Machine-learning estimates, not calculations

Within ML-estimated r2SCAN+rVV10, an orthorhombic Zr2Se(100)/orthorhombic Nb5B6(010) junction is found to have a work of interfacial separation of 2.82 J/m^2.